## tetragonal Ni2In2MnTa6 [I4/mmm]
ML-r²SCAN results
absorptive part of the interband relative permittivity at 1.5 eV: 27.4

## tetragonal La4Zr3Hf [P4/mmm]
ML-r²SCAN results
absorptive part of the interband relative permittivity at 1.5 eV: 30.6

## tetragonal Pt9BaHf2 [P4/mmm]
ML-r²SCAN results
absorptive part of the interband relative permittivity at 1.5 eV: 21.1

## rhombohedral AgMn2La3S8 [R3m]
ML-r²SCAN results
absorptive part of the interband relative permittivity at 1.5 eV: 2.31

## FeMo3As4 [Pm]
ML-r²SCAN results
absorptive part of the interband relative permittivity at 1.5 eV: 24.4

## orthorhombic SnGa2Sr [Pnma]
ML-r²SCAN results
absorptive part of the interband relative permittivity at 1.5 eV: 32.1

## Sb3Se [C2/m]
ML-r2SCAN+rVV10 results
absorptive part of the interband relative permittivity at 1.5 eV: 33.8

## tetragonal La2Co2As3Pd2 [I4/mmm]
ML-r²SCAN results
absorptive part of the interband relative permittivity at 1.5 eV: 17.1

## orthorhombic Pt9Pd6Sn3Zn8Ba12 [Pmm2]
ML-r²SCAN results
absorptive part of the interband relative permittivity at 1.5 eV: 17.6

## monoclinic Pt12Cu4Ti4Hf3Gd [C2/c]
ML-r²SCAN results
absorptive part of the interband relative permittivity at 1.5 eV: 27.4

## In2Al2Sn [I4/mmm]
ML-r²SCAN results
absorptive part of the interband relative permittivity at 1.5 eV: 50.0

## tetragonal Sn2Mg2Y [P4/mmm]
ML-r²SCAN results
absorptive part of the interband relative permittivity at 1.5 eV: 23.2

## cubic AlZr3Si2N [Fd-3m]
ML-r²SCAN results
absorptive part of the interband relative permittivity at 1.5 eV: 24.0

## hexagonal Al5Co2 [P63/mmc]
ML-r²SCAN results
absorptive part of the interband relative permittivity at 1.5 eV: 27.0

## cubic Au42Co6GaZn16Zr7 [Im-3]
ML-r²SCAN results
absorptive part of the interband relative permittivity at 1.5 eV: 32.5

## orthorhombic Zn2Pd2La3Ge4 [Immm]
ML-r²SCAN results
absorptive part of the interband relative permittivity at 1.5 eV: 17.7